Machine-learning estimates, not calculations

RhF₃(01-12) [R-3c] deposited on FeP₂(010) [Pnnm] was studied in ML-r²SCAN+rVV10, where its work of separation equals 2.13 J/m2.
Within ML-r²SCAN+rVV10, InN(10-10) [P6₃mc] deposited on Ag₂O₃(110) [Fdd2] is found to have a work of separation of 2.54 J/m2.